Estimates, from a fitted model

Each compound, then its ML-estimated characteristic Debye temperature [K]
NdGeI₇ 112
F₂ 157
AuSnS₂ 178
SrScPO 392
Se₈Re₂Au₄ 145
BaMn 138
YSi2Cu2 451
Hf5Ga2.5Sn0.5 274
Mo₃Re₂Ge₃ 362
LaBiTeSO 195
PtPSe₃ 174
Te₀.₉₅O₀.₀₅ 151
Li2CuSb 339
CeNi₂N₂ 410
ZrAl₅Ir 450
Sc₃C₂ 553